tetragonal Co2 Mn1 Ni9 in P4/mmm, tetragonal, V_Ni[0] center, Ni-rich regime
functional: ML-r2SCAN
energy of formation: 1.7 eV

Zr5CaPb3 in P63/mcm, (11-20) surface
functional: ML-r2SCAN
workfunction: 3.8 eV

BaSn2F6 in C2/c
functional: ML-r2SCAN
conduction-band effective mass: 1.2 m_0

AlInSiSnP2 in C2/c
functional: ML-r²SCAN+rVV10
bulk modulus K: 68 GPa

trigonal O9 Sr3 Ti2 Y1 in P-3m1, trigonal
functional: ML-r2SCAN
ħω_p: 1.4 eV

(102) tetragonal Al2 As4 Sn1 Sr1 surface in I-42m, tetragonal
functional: ML-r2SCAN
ionization energy: 4.7 eV

LiNb2O5 in C2/m
functional: ML-PBEsol
electron-phonon resistivity at 300 K: 73 uOhm cm

(10-10) rhombohedral Ba3 In1 La1 Se6 surface in R-3c, rhombohedral, from the bulk band edges
functional: ML-HSE06
ionization energy: 4.5 eV

Rb3ReS2O3 in P-1
functional: ML-r2SCAN
elastic shear modulus: 8 GPa

monoclinic P1 S1 Sc2 Y4 in P2/m, monoclinic
functional: ML-r²SCAN+rVV10
ħω_p: 1.8 eV

MgMnSi in P4/nmm
functional: ML-PBEsol
electron-phonon resistivity at 300 K: 72 uOhm cm

triclinic Al1 Ca1 Mg1 Nb1 O6 in P1, triclinic
functional: ML-r2SCAN
estimated band gap: 4.1 eV

monoclinic C12H8Cl2O4Zn2 in C2/c, monoclinic
functional: ML-r²SCAN+rVV10
conduction-band effective mass: 5 m_0

(130) orthorhombic Ag1 Al2 Ba1 surface in Cmcm, orthorhombic
functional: ML-r2SCAN
workfunction: 3.2 eV

film of CoAl(110) on ZnO(11−20)
functional: ML-r²SCAN+rVV10
remark: this method failed a lab check
W_sep: 1.8 J m-2

junction between SrxCa1−xSnO3 (x = 0.5) and CaHfO3, strained to Ba0.5Pb0.5TiO3 (001)
functional: an ML model of a dielectric-dependent hybrid + SOC
remark: this method failed a lab check
conduction band offset ΔEc (positive if lower in Sr0.5Ca0.5SnO3): 2.3 eV

Y3Ni5Rh5S2 in Ama2
functional: ML-r2SCAN
ħω_p: 2.6 eV

trigonal Ca1 O6 Te1 Ti1 in P312, trigonal, Al_Ti center, under the most favorable growth conditions for the defect
functional: ML-r²SCAN with HSE06 band edges
remark: further charges may be stable
midgap formation energy: 0.6 eV

SmZnBi in Cmcm, (131) surface
functional: ML-r²SCAN+rVV10
workfunction: 3.8 eV

amorphous Si72Sc28 oxynitride with 28% N
functional: ML-r2SCAN
remark: a learned potential made the glass
zero-frequency dielectric constant: 9

LaAu3In in Cmcm, (110) surface
functional: ML-r2SCAN
workfunction: 4.0 eV

Sr3Ti2NbO9 in P-3m1
functional: ML-r²SCAN+U
elastic shear modulus: 110 GPa

Dion–Jacobson layered perovskite CsBa2Nb3O10
functional: ML-HSE06
estimated band gap: 2.8 eV

AuPb3/InGaP2(001) interface
functional: ML-r²SCAN with HSE06 band edges
remark: this method failed a lab check
ΦBn: 1.1 eV